In place of calculations or measurements, all entries below give a machine-learned model's estimate of what the named method would yield. Some random noise has been added.

Density functional theory with surrogate r²SCAN puts the solute segregation energy (energy with the dopant at its preferred interface site less that with it in the semiconductor) for one Sc atom in an interstitial position located at the Ge(111)/Pt boundary (remark: an idealized interface) at about -3.26 eV.
What does surrogate r²SCAN give for the segregation energy (final minus initial energy as the dopant leaves the semiconductor interior for the best interface site) of Se occupying one Si site at the interface between RhSi and SiGe(001) (remark: an idealized interface)? -1.5 eV.
Using surrogate r²SCAN, we find that the segregation energy per atom (most stable interface position minus a position inside the semiconductor) for Mo at an interstitial site at the interface of Si(001) with an overlayer of W (bcc) (remark: an idealized interface) is -1.83 eV.
For a system consisting of an interface between V3Si and Si(110) containing As on a host lattice site (remark: an idealized interface), the surrogate r²SCAN solute segregation energy (energy with the dopant at its preferred interface site less that with it in the semiconductor) is -1.1 eV.
